# ML estimates (not simulated directly)

Calculations on the (100) surface plane of ZnSnAs2 (zinc tin arsenide) in Pna21 with ML-r2SCAN yield a valence band maximum below the vacuum level of 5.04 eV.